Machine-learning estimates for real and hypothetical materials (not calculations).

Q: What does ML-HSE06+SOC give for the interface of InxGa1−xAs (x = 0.5625) with InxGa1−xP (x = 0.5), coherently strained to (001)-oriented GaAs (remark: this method failed a lab check)?
A: The hole barrier from the first layer into the second is 0.7 eV.